Q: What does ML-r²SCAN give for a (112)-oriented Rh3Pd3Hf2 surface (Pmmm)?
A: The work function φ is 4.62 eV.

Task: estimate the ML-RPBE result for the (113) surface of Sr5ZrTi4O15 (P4/mmm).
Answer: carbon adsorption energy calculated with the RPBE functional 4.32 eV